Formula  Space group  Functional  Work function [eV]
(10-10)-oriented Y8SiGeS6 surface  P63/mmc  ML-r2SCAN meta-GGA  2.96